{"formula": "iron-niobium-phosphorus glass (49 at.% Fe, 11 at.% Nb and 40 at.% P)", "xc": "ML-r2SCAN", "remark": "a learned potential made the glass", "dens. [g cm⁻³]": 6.49}
{"formula": "silicon-antimony-selenium glass (12 at.% Si, 5 at.% Sb and 83 at.% Se)", "xc": "ML-r²SCAN+rVV10", "remark": "a learned potential made the glass", "dens. [g cm⁻³]": 4.03}
{"formula": "Hf-Zr-Al-Sc-O glass (cation ratio Hf:Zr:Al:Sc = 60:21:13:6)", "xc": "ML-r²SCAN+rVV10", "remark": "a learned potential made the glass", "dens. [g cm⁻³]": 7.73}
{"formula": "amorphous Te57Ti43 oxide", "xc": "ML-r²SCAN+rVV10", "remark": "a learned potential made the glass", "dens. [g cm⁻³]": 4.90}
{"formula": "In-Nb-O glass (cation ratio In:Nb = 57:43)", "xc": "ML-r²SCAN+rVV10", "remark": "a learned potential made the glass", "dens. [g cm⁻³]": 5.86}
{"formula": "hafnium-germanium-sulfur glass (51 at.% Hf, 18 at.% Ge and 31 at.% S)", "xc": "ML-r²SCAN+rVV10", "remark": "a learned potential made the glass", "dens. [g cm⁻³]": 10.33}
{"formula": "Zn-Sn-Ga-O glass (cation ratio Zn:Sn:Ga = 42:33:25)", "xc": "ML-r²SCAN+rVV10", "remark": "a learned potential made the glass", "dens. [g cm⁻³]": 5.96}
{"formula": "Zr-Hf-Al-Y-O glass (cation ratio Zr:Hf:Al:Y = 38:24:21:17)", "xc": "ML-r²SCAN+rVV10", "remark": "a learned potential made the glass", "dens. [g cm⁻³]": 6.09}